Formula & Symmetry & Method & Formation energy [eV/atom] \\
\hline
OReV3 & No. 63 & ML-r2SCAN & -0.95 \\